ML-r²SCAN+rVV10 with HSE06 band edges gives P4/mmm Ca3BN3 (110) contacted by Pnma Ru2Si (010) (remark: this method failed a lab check) an n-type SBH of 0.29 eV.
ML-r²SCAN+U gives Lu2Co2O7 [P4/mmm] a ħω_p of 1.84 eV.
ML-HSE06 hybrid DFT predicts that Rb2In4HgSe8 [Ima2] has an estimated electronic band gap of 2.24 eV.
ML-r²SCAN with HSE06's shift gives glassy Si0.48Al0.27Ba0.25Ox (remark: a learned potential made the glass; this method failed a lab check) an estimated Tauc optical gap of 6.24 eV.
ML-r2SCAN meta-GGA predicts that the TaMoN/6H-SiC (0001) contact has an interfacial energy σ of 0.31 J/m².
ML-r²SCAN+rVV10 gives Cd(0001) on BaF2(111) (fluorite structure) (remark: this method failed a lab check) a work of separation of 0.36 J/m².
ML-r²SCAN+U gives MnZr6SnO16 [Cmm2] a shear modulus of 91 GPa.
ML-r2SCAN meta-GGA gives the (001) surface of GeO2 [C2/m] a surface energy of 0.84 J/m².
ML-r²SCAN and r²SCAN+rVV10 predicts that Rb4TaCr5Se12 [P-1] has an ε(0) of 13.0.
ML-r²SCAN+rVV10 predicts that glassy Zn0.48Ge0.34W0.18Ox (remark: a learned potential made the glass) has a formation energy per atom (E_form) of -1.82 eV/atom.
ML-r²SCAN+rVV10 gives SnSiO2F4 [P2_1/c] an estimated electronic band gap of 3.86 eV.
ML-r²SCAN with hybrid band edges predicts that amorphous Y0.8P0.2O1.7 on monolayer WS2 (remark: a learned potential made the glass; this method failed a lab check) has an electron tunneling barrier of 3.22 eV.
ML-r²SCAN+rVV10 predicts that glassy Al0.65Mg0.26B0.09Ox (remark: a learned potential made the glass) has a ρ of 2.97 g/cc.
ML-r²SCAN+rVV10 gives glassy silicon aluminum yttrium oxynitride (Si0.71Al0.15Y0.14O1.046N0.539) (remark: a learned potential made the glass) a Young's modulus of 131 GPa.
ML-r²SCAN+rVV10 predicts that the (102) surface of K2CuSbGa4 [I-42m] has a WF of 3.14 eV.
ML-r²SCAN+rVV10 gives amorphous Co52Zr25Al23 oxide (remark: a learned potential made the glass) a Young's modulus of 124 GPa.
ML-HSE06 hybrid DFT predicts that Ca3GdCo3O9 [P1] has an estimated electronic band gap of 1.99 eV.
ML-r²SCAN+rVV10 predicts that Fm-3m BaF2(111) on P21/c LaVO4(010) (remark: this method failed a lab check) has a work of separation of 0.72 J/m².
ML-r²SCAN+rVV10 predicts that FrSrYBr6 [P312] has an effective mass of electrons of 3.0 m_0.
an ML model of the study of a defect (r²SCAN, against HSE06's band edges) gives Co_Ti in Sr2TiO4 [I4/mmm] (remark: further charges may be stable) an E_form (mid-gap Fermi level, growth conditions favoring the defect) of 0.11 eV.
ML-r²SCAN+rVV10 with HSE06 band edges gives Al (001) in contact with X1 oxyorthosilicate-type La2SiO5 (−101) an n-type SBH of 2.15 eV.
ML-r2SCAN meta-GGA predicts that the (20-1) surface plane of Bi2RuO7 [C2/m] has a WF of 6.27 eV.
ML-HSE06 + SOC gives In0.75Ga0.25As0.5625P0.4375/In0.1875Al0.8125As0.5625Sb0.4375 on InP(001) (remark: this method failed a lab check) a valence band lineup (In0.75Ga0.25As0.5625P0.4375 measured from In0.1875Al0.8125As0.5625Sb0.4375) of -0.23 eV.
ML-r²SCAN+rVV10 predicts that the (001) surface of HgCdAsBr [Pmma] has a surface energy of 0.24 J/m².
ML-r²SCAN+rVV10 gives ZnSiBi2 [I-42d] a compression modulus of 48.3 GPa.
ML-r²SCAN+rVV10 with HSE06 band edges predicts that Ia-3 Sc2O3 (110) contacted by P6_3/mmc Ti3AlC2 (0001) (remark: this method failed a lab check) has an n-type SBH of 0.96 eV.
ML-r²SCAN+U+rVV10 gives Na10Ti2Mn6Cl29 [Cmme] a hole effective mass of 9.9 m_0.
ML-r2SCAN meta-GGA predicts that amorphous Sn72Al22In6 oxide (remark: a learned potential made the glass) has a static relative permittivity of 13.7.
ML-r²SCAN+rVV10 with HSE06 band edges predicts that Fm-3m NaF (100)/P-3m1 MgBr2 (0001) has a valence band lineup (NaF measured from MgBr2) of -0.55 eV.
ML-r²SCAN and r²SCAN+rVV10 gives BeInBS4 [I-4] an ε(0) of 8.6.
ML-r2SCAN meta-GGA gives NbV4Mn5 [P4/mmm] a ħω_p of 3.99 eV.
ML-r²SCAN+rVV10 gives glassy Ga0.58Y0.31Zr0.06Al0.05Ox (remark: a learned potential made the glass) a Young's modulus of 113 GPa.